ML estimates for real and hypothetical materials:

Task: estimate the ML-r2SCAN with HSE06's shift result for a-Ga29S31Se16Si24 (remark: a learned potential made the glass; this method failed a lab check).
Answer: predicted optical band gap (Tauc) 1.68 eV

Task: estimate the ML-r2SCAN+rVV10 result for C9H24Al2N2 (P2/c) (remark: without LO-TO splitting).
Answer: highest phonon wavenumber at q = 0 (without LO–TO splitting) 3322 cm^-1

Q: What does ML-r2SCAN+rVV10 with HSE06 band edges give for cubic TiW(100) [bcc (100)] deposited on tetragonal AgTaF6(001) (remark: this method failed a lab check)?
A: The φ_Bn is 1.07 eV.

Task: estimate the ML-DFT-r2SCAN result for AlNb3B8 (P6/mmm).
Answer: shear modulus G 166 GPa

Task: estimate the ML-r2SCAN+rVV10 result for RbNa2SbBr6 (R3).
Answer: predicted VBM–CBM gap 3.46 eV

Q: What does ML-r2SCAN+rVV10 give for tetragonal TaO2(100) deposited on cubic AuZn(110), lattice match 2 (remark: this method failed a lab check)?
A: The work of separation per unit area is 1.01 J m-2.

Task: estimate the ML-r2SCAN+rVV10 with HSE06 band edges result for P4/mmm FePt(001) on Fm-3m LiI(100) (remark: this method failed a lab check).
Answer: φ_Bn 2.55 eV

Q: What does ML-DFT-r2SCAN give for Al3Ba2 (Immm)?
A: The formation energy from the elements is -0.22 eV/atom.

Q: What does an ML model of a dielectric-dependent hybrid with spin–orbit coupling give for a Pb0.5Ba0.5SnO3/AgNbO3 heterostructure grown on LaAl0.5Ga0.5O3(001) (remark: this method failed a lab check)?
A: The valence-band offset (Ba0.5Pb0.5SnO3 minus AgNbO3) is -0.62 eV.

Task: estimate the ML-r2SCAN+rVV10 result for NaCsCl2 (R-3m).
Answer: m_e* 0.42 m0

Q: What does ML-r2SCAN+U and HSE06 give for Fe3O10P2 (P21/c)?
A: The static dielectric constant ε_0 is 13.4.

Task: estimate the ML-DFT-r2SCAN result for Hg2CuGa3Zn2Ca4S12 (P-1) (300 K).
Answer: κ_L (isotopically pure) 0.79 W/m·K

Task: estimate the ML-r2SCAN and r2SCAN+rVV10 result for PdAg3Na3Br8 (C2).
Answer: static dielectric constant ε_0 8.6

Q: What does ML-HSE06 with spin–orbit coupling give for Si0.375Ge0.625/In0.1875Ga0.8125As0.3125P0.6875 on GaAs(110) (remark: this method failed a lab check)?
A: The valence-band offset (Si0.375Ge0.625 minus In0.1875Ga0.8125As0.3125P0.6875) is 0.57 eV.

Q: What does an ML model of the study of a defect (r2SCAN, against HSE06's band edges) give for interstitial N in Al2AsP (P-4m2) (remark: further charges may be stable)?
A: The energy of formation of the defect with the Fermi energy at the gap centre, in the growth limit that favours it is 3.36 eV.

Q: What does ML-HSE06 with spin–orbit coupling give for Al0.6875Ga0.3125N/In0.3125Al0.4375Ga0.25N on AlN(10−10) (remark: this method failed a lab check)?
A: The conduction-band offset (In0.3125Al0.4375Ga0.25N minus Al0.6875Ga0.3125N) is -1.23 eV.

Task: estimate the ML-r2SCAN+rVV10 result for SnMg2LiSe4 (I-42m).
Answer: formation energy from the elements -1.04 eV/atom

Q: What does ML-DFT-r2SCAN give for AgRhZn (I4mm)?
A: The unscreened plasma frequency is 5.48 eV.

Task: estimate the ML-r2SCAN+rVV10 result for a-Al34C53H6N7 (density 2.181 g/cm³) (remark: a learned potential made the glass).
Answer: Young's modulus 170 GPa

Task: estimate the ML-DFT-r2SCAN result for Co69Nb11P20 amorphous alloy (remark: a learned potential made the glass).
Answer: formation energy -0.18 eV/atom

Task: estimate the ML-DFT-r2SCAN result for the Sc5Si3/Si(110) interface, with segregated As.
Answer: specific interface energy γ_i 0.33 J m-2

Q: What does ML-r2SCAN+rVV10 with HSE06 band edges give for Nb(110) in contact with Al2SiO5(101)?
A: The φ_Bn is 2.41 eV.

Q: What does ML-r2SCAN+U give for NiCu4O4 (Cmcm)?
A: The formation energy from the elements is -0.71 eV/atom.

Q: What does ML-DFT-r2SCAN give for the neutral N vacancy (VN) in Hf2AcN2 (Immm) (N-rich conditions)?
A: The energy of formation is 4.25 eV.